AgAlO2 [Pna2_1], substitutional Br impurity at the O site by ML-r2SCAN with HSE06 band edges (remark: further charges may be stable) -> ε(0/-1) − E_v 2.6 eV
HfPdPt6RhAu4 [Pmmm] by ML-r2SCAN -> intraband plasma frequency 4.1 eV
Rb2ThSi3O9 [P6_3/m] by ML-r2SCAN (remark: without LO-TO splitting) -> highest Γ-point phonon frequency 1134 cm-1
Ba2InP2F [P42/mcm] by ML-r2SCAN+rVV10 -> modulus of elasticity in shear 24 GPa
RhW [C2/m], (1 0 0) surface plane by ML-r2SCAN -> WF 4.7 eV
AlSb [P4_2/mnm] by ML-r2SCAN -> modulus of elasticity in shear 23 GPa
La12Ni5Ga [Immm] by ML-r2SCAN -> estimated band gap E_g 0.0 eV
La4In11Ir5 [Pnma], (121) surface by ML-RPBE -> sulfur adsorption energy calculated with the RPBE functional -1.9 eV
face-centered cubic Rh, isolated Te solute atom by ML-r2SCAN -> E_sol relative to the pure solute element 0.4 eV
Sn7GeP14PtSe43 [P-1] by ML-r2SCAN+rVV10 (remark: without LO-TO splitting) -> highest Γ-point phonon frequency 506 cm-1
Mo (110) bonded to AlN (11−20) (wurtzite type) by ML-r2SCAN+rVV10 with HSE06 band edges -> electron barrier height 2.7 eV
SrYAl8NiPt [I4mm] by ML-r2SCAN -> intraband plasma frequency 4.5 eV